Surrogate-model predictions

HfO2 (Pca21), Al on Hf's site next to Na on Hf's site / surrogate HSE06 / fixed-charge binding energy for Al_Hf(0) + Na_Hf(-1) → Al_Hf–Na_Hf(-1): 1.31 eV
hexagonal BN, Co interstitial with B occupying one N site as its nearest neighbour / estimated HSE06 / binding energy of the complex formed via B_N(-1) + Co_i(+1) → B_N–Co_i(0): 3.09 eV
monoclinic ZrO2 (P21/c), N_O-Te_O complex / ML-HSE06 / energy lowering upon pairing, N_O(-1) + Te_O(0) → N_O–Te_O(-1): 0.24 eV
4H-SiC (P63mc), lutetium in place of one carbon atom next to a vacant silicon site / ML-estimated HSE06 / binding energy (positive if they attract) (Lu_C(+3) + v_Si(0) → Lu_C–v_Si(+3)): 5.05 eV
crystalline InGaZnO4, with Ga and Zn ordered in rows, complex of a Li atom occupying a Ga site and substitutional Si on the In sublattice / ML-estimated HSE06 / defect-pair binding energy for Li_Ga(+1) + Si_In(+1) → Li_Ga–Si_In(+2): 0.41 eV
zinc-blende GaAs, single Sb atom replacing Ga in the first coordination shell of one Sn atom in place of a host Ga atom / surrogate HSE06 / reaction energy gain for Sb_Ga(+2) + Sn_Ga(+1) → Sb_Ga–Sn_Ga(+3): -0.59 eV
theta-Al2O3 (C2/m), Si at a site normally held by Al and Cd substituting for Al on neighbouring sites / ML-predicted HSE06 / complex binding energy for total charge -2: 0.09 eV
wurtzite GaN (P63mc), Si_Ga-Be_i pair / ML-estimated HSE06 / binding energy (positive if they attract) (Si_Ga(+1) + Be_i(+2) → Si_Ga–Be_i(+3)): -0.97 eV